Surrogate-model predictions

I4/mmm Pt2Si(101) on Pbam Ru5Si3(110) by surrogate r2SCAN+rVV10 -> ideal work of separation (W$_{sep}$) 3.41 J/m2
SiS$_2$(010) with a CaMg$_2$Bi$_2$(0001) overlayer by surrogate r2SCAN+rVV10 -> ideal work of separation (W$_{sep}$) 0.26 J/m2
Nb$_3$Sn(100) with an YbHg(100) overlayer by surrogate r2SCAN+rVV10 -> ideal work of separation (W$_{sep}$) 2.64 J/m2
ErSb(100) with a Ru(10-10) overlayer by surrogate r2SCAN+rVV10 -> ideal work of separation (W$_{sep}$) 3.08 J/m2
ZrPtGe(101) with a WN(10-10) overlayer by surrogate r2SCAN+rVV10 -> ideal work of separation (W$_{sep}$) 2.03 J/m2
cubic ZnS(100) with a rock-salt NbN(100) overlayer by surrogate r2SCAN+rVV10 (remark: this method failed a lab check: work of separation) -> ideal work of separation (W$_{sep}$) 0.9 J/m2
MgTe$_2$(110) with a RbYS$_2$(0001) overlayer by surrogate r2SCAN+rVV10 -> ideal work of separation (W$_{sep}$) 0.28 J/m2
WC(10-10) with a Fe$_3$Si(100) overlayer by surrogate r2SCAN+rVV10 -> ideal work of separation (W$_{sep}$) 6.02 J/m2
W$_5$Si$_3$(110) with an YAg(100) overlayer by surrogate r2SCAN+rVV10 -> ideal work of separation (W$_{sep}$) 3.37 J/m2
MgS(100) with a Ti$_3$AlC$_2$(0001) overlayer by surrogate r2SCAN+rVV10 (remark: this method failed a lab check: work of separation) -> ideal work of separation (W$_{sep}$) 1.96 J/m2
PtF$_4$(100) with a CrB$_4$(001) overlayer by surrogate r2SCAN+rVV10 (remark: this method failed a lab check: work of separation) -> ideal work of separation (W$_{sep}$) 2.83 J/m2
Hf$_2$S(10-12) with a TiTc(110) overlayer by surrogate r2SCAN+rVV10 -> ideal work of separation (W$_{sep}$) 3.61 J/m2
C2/m AlNbO4(001) on P63/mmc WS2(0001) by surrogate r2SCAN+rVV10 -> ideal work of separation (W$_{sep}$) 0.34 J/m2
MoO$_3$(100) with an InN(10-10) overlayer by surrogate r2SCAN+rVV10 -> ideal work of separation (W$_{sep}$) 0.54 J/m2
I4/mcm Ba3SiO5(001) on R-3c NdAlO3(01-12) by surrogate r2SCAN+rVV10 -> ideal work of separation (W$_{sep}$) 2.34 J/m2
Ti$_2$GaN(0001) with a NbIr$_3$(111) overlayer by surrogate r2SCAN+rVV10 -> ideal work of separation (W$_{sep}$) 5.83 J/m2